Estimates, from a fitted model

# ML-estimated index of refraction; ML-estimated isotropic shear modulus [GPa]
AgGa0.97As0.03S2: 2.4 20.4
Cs2Sr2S3O12: 1.6 15.5
NaH6BrO6: 1.5 11.9
KAl(MoO4)2: 1.8 23.1
Be0.53Zn0.47O: 1.8 83
NaGd(WO4)2: 2.0 39.3
KNa3Cr5Re3S20: 3.1 21.6
Ba2Al6ZnO12: 1.7 46.8
LiTmMnH2O5: 2.1 58
Bi3AsO6: 2.4 26.9
K2Cd2(SeO4)3: 1.7 18.8
Na3Gd3SiW6O26: 2.0 40.5
KLi2GaF6: 1.4 25.3
SrSbS2F: 3.1 22.6
Dy2AlScO6: 2.0 95
Ba3Fe2(PO4)4: 1.7 37.2
K2GeO3: 1.6 21.0
Sr9Ca5MnSi9O33 [P-6, #174]: 1.7 47.0
GaP3O9: 1.6 29.8
K3Ge5Cl3F10: 1.6 10.0
Cu3P7: 4.0 53
ReH8N2Cl6: 1.8 7.8
B0.85Ga0.15HO2: 1.6 27.2
AsI2SNF10: 1.6 4.56
Tl2Cd2Se3O12: 1.8 18.5
KBe2BS3I2: 2.0 13.9
CoNa4(ClO)2: 1.6 16.9
Ag2P0.99I0.01O3F: 1.8 11.4
Na2CoCaF7: 1.4 25.3
Na2Be2Cr3O12: 1.9 21.1
Ba1.474Sr0.25H2.447Cl: 1.9 20.0
Ho3Co5O12: 2.4 92